ML-r2SCAN gives Au3Cr on amorphous HfSiO4 (remark: a learned potential made the glass; this method failed a lab check) an effective metal work function of 4.70 eV.
ML-r2SCAN predicts that crystalline WOsN2 on amorphous ZrO2 with 4.5 O/nm² between them (remark: a learned potential made the glass; this method failed a lab check) has an effective metal work function of 4.84 eV.
ML-r2SCAN gives crystalline VScC<sub>2</sub> on top of a-HfO<sub>2</sub> (remark: a learned potential made the glass; this method failed a lab check) an effective metal work function of 4.01 eV.
ML-r2SCAN gives Re<sub>3</sub>Ti on top of a-HfSiO<sub>4</sub> (remark: a learned potential made the glass; this method failed a lab check) an effective metal work function of 4.14 eV.